{"formula": "cubic SiGe(110) with a tetragonal LiOH(001) overlayer", "xc": "ML-r2SCAN+rVV10", "remark": "this method failed a lab check", "work of separation [J/m²]": 0.17}
{"formula": "half-Heusler HoAuSn(110) with a cubic InSb(110) overlayer", "xc": "ML-r2SCAN+rVV10", "remark": "this method failed a lab check", "work of separation [J/m²]": 1.78}
{"formula": "tetragonal InGaP2(001) [zincblende (100)] with a defect chalcopyrite ZnAl2Te4(001) overlayer, lattice match 2", "xc": "ML-r2SCAN+rVV10", "remark": "this method failed a lab check", "work of separation [J/m²]": 1.20}
{"formula": "Pm-3m CoAl(110) on Fm-3m K2Te(110)", "xc": "ML-r2SCAN+rVV10", "remark": "this method failed a lab check", "work of separation [J/m²]": 0.84}